Crystal, Space group, Case, Theory, Result
TaV3Zn2O12, #44, at T = 300 K, ML-DFT-r2SCAN, isotopically pure lattice thermal conductivity 2.04 W m-1 K-1
K3Rb9Au4O8, #92, at T = 300 K, ML-DFT-r2SCAN, isotopically pure lattice thermal conductivity 0.64 W m-1 K-1
ZrOSe, #129, -, ML-r2SCAN+rVV10, mean κ_lat at 300 K with no phonon–isotope scattering (r2SCAN phonon BTE) 14.7 W m-1 K-1
Ca6SiN2Se, Pmn21, temperature: 300, ML-DFT-r2SCAN, mean κ_lat at 300 K with no phonon–isotope scattering (r2SCAN phonon BTE) 2.22 W m-1 K-1
MgSe, #180, -, ML-r2SCAN+rVV10, mean κ_lat at 300 K with no phonon–isotope scattering (r2SCAN phonon BTE) 5.7 W m-1 K-1
Sr2FeN2, #12, at T = 300 K, ML-DFT-r2SCAN, isotopically pure lattice thermal conductivity 6.2 W m-1 K-1
HfTiO4, I-4m2, temperature: 300, ML-DFT-r2SCAN, mean κ_lat at 300 K with no phonon–isotope scattering (r2SCAN phonon BTE) 7.8 W m-1 K-1
AgMgCr2O8, #12, temperature: 300, ML-DFT-r2SCAN, mean κ_lat at 300 K with no phonon–isotope scattering (r2SCAN phonon BTE) 3.16 W m-1 K-1
GdScWO6, #33, -, ML-DFT-r2SCAN, mean κ_lat at 300 K with no phonon–isotope scattering (r2SCAN phonon BTE) 5.1 W m-1 K-1
Ga3AlP4, P-43m, at 300 K, ML-r2SCAN+rVV10, isotopically pure lattice thermal conductivity 63 W m-1 K-1
InPS3, #62, at T = 300 K, ML-r2SCAN+rVV10, isotopically pure lattice thermal conductivity 1.63 W m-1 K-1
CaEu2O4, #62, at T = 300 K, ML-DFT-r2SCAN, isotopically pure lattice thermal conductivity 2.43 W m-1 K-1
NbOBr2, #5, at T = 300 K, ML-r2SCAN+rVV10, isotopically pure lattice thermal conductivity 8.3 W m-1 K-1
CsNaEuVO5, P4/nmm, at 300 K, ML-DFT-r2SCAN, isotopically pure lattice thermal conductivity 2.52 W m-1 K-1
Ba2Pd3O8, #6, at T = 300 K, ML-DFT-r2SCAN, isotopically pure lattice thermal conductivity 6.7 W m-1 K-1
Al2MoO6, P42/mnm, temperature: 300, ML-DFT-r2SCAN, mean κ_lat at 300 K with no phonon–isotope scattering (r2SCAN phonon BTE) 11.3 W m-1 K-1